Calculated results with some random noise added

4H-SiC, substitutional beryllium on the silicon sublattice next to an oxygen atom at an interstitial site / approximate HSE06 (remark: Be_Si–O_i can rearrange into a lower defect) / 0/-1 level relative to the VBM 1.78 eV